A fitted model's guesses for known or invented materials (not first-principles results):

With ML-r²SCAN+rVV10, we obtain for Pnma Nb2C(100) on Cmce Ga(100) (remark: this method failed a lab check) a work of interfacial separation of 3.31 J/m^2.
Calculations on cubic ZnS(110) on a monoclinic MnPS3(001) substrate with ML-r²SCAN+rVV10 (remark: this method failed a lab check) yield a work of interfacial separation of 0.25 J/m^2.